formula  symmetry  functional  result
AgZnIn4  P4/mmm  ML-r2SCAN  ε″ (interband, 2 eV) 20
Cu2PbSiO5  C2/m  ML-r2SCAN+U  vibrational Helmholtz energy A_vib at 1000 K -243 meV per atom
C19H12MnN4O4  P-3m1  ML-r2SCAN+rVV10  single-crystal elastic constant C44 5 GPa
In2TlAlS4  I-4  ML-r2SCAN+rVV10 shifted to the HSE06 gap  nc(589 nm) 3.1